Estimates for ideal, clean interfaces

I-42m Cu2ZnSiTe4(103) on P63/mmc MoTe2(0001) by estimated r2SCAN+rVV10 → work of separation W_sep 0.3 J/m²
Cu(001) on top of B-ended Mo2B(001) by estimated r2SCAN+rVV10 (remark: this method has passed no lab check, and failed one on pairs that react) → work of separation W_sep 3.6 J/m²
P63/mmc Zr2InN(10-10) on Fm-3m Ni(100) by estimated r2SCAN+rVV10 → work of separation W_sep 2.6 J/m²
Co2B(101) on a PbF2(110) substrate by estimated r2SCAN+rVV10 (remark: this method failed a lab check: work of separation) → work of separation W_sep 1 J/m²
hexagonal GaN(10-10) on a BaBr2(101) substrate by estimated r2SCAN+rVV10 → work of separation W_sep 0.8 J/m²
P63/mmc Re(0001) on Fm-3m PbSe(100) by estimated r2SCAN+rVV10 (remark: this method failed a lab check: work of separation) → work of separation W_sep 1.8 J/m²
Ti3O(10-11) on a K3AuO(110) substrate by estimated r2SCAN+rVV10 (remark: this method failed a lab check: work of separation) → work of separation W_sep 2 J/m²
TiH2(112) on a CuGaO2(01-12) substrate by estimated r2SCAN+rVV10 (remark: this method failed a lab check: work of separation) → work of separation W_sep 1.7 J/m²